Predictions of a model fitted to DFT for possibly hypothetical materials (not first-principles results)

Compound; Symmetry; Case; Method; Result
CaNb2O4; Pbcm; at 300 K; ML-r2SCAN; median lifetime of heat-carrying phonons 12 ps
Fm-3m CoSi2(111) on Cmc21 Si2N2O(100); -; -; ML-r2SCAN+rVV10; potential step due to the interface dipole -3.3 eV